Within ML-HSE06 hybrid DFT, an O_{S} center in HgCdS2 (Pmn21, no. 31) (remark: further charges may be stable) is found to have a transition level above valence band (+1/0) of 0.14 eV.
An Al_{i} center in GaAl4As5 (Imm2, no. 44) was studied in ML-HSE06 hybrid DFT (remark: further charges may be stable), where its transition level above valence band (+1/0) equals 2.05 eV.
Within ML-r2SCAN with HSE06 band edges, interstitial Li in Rh2O3 (Pbcn) (remark: further charges may be stable) is found to have a transition level above valence band (+1/0) of 2.44 eV.
Within ML-r2SCAN with HSE06 band edges, interstitial O in SrLiNbO4 (P63/m) (remark: further charges may be stable) is found to have a transition level above valence band (+1/0) of 0.97 eV.
Within ML-HSE06 hybrid DFT, an Y_{Ba} center in BaCa4Y2O8 (I4/mmm, no. 139) (remark: further charges may be stable) is found to have a transition level above valence band (+1/0) of 4.36 eV.
Mg on O's site in SrZrO3 (R-3c) was studied in ML-HSE06 hybrid DFT (remark: further charges may be stable), where its transition level above valence band (+1/0) equals 4.70 eV.
A Se_{As} center in FeSi4As4 (P1, no. 1) was studied in ML-DD-RSH-CAM (remark: further charges may be stable), where its transition level above valence band (+1/0) equals 1.64 eV.
Within ML-r2SCAN with HSE06 band edges, a V_{Nd} center in Nd2O2(SeO4) (C2/c, no. 15) (remark: further charges may be stable; 4f levels left out) is found to have a transition level above valence band (+1/0) of 1.49 eV.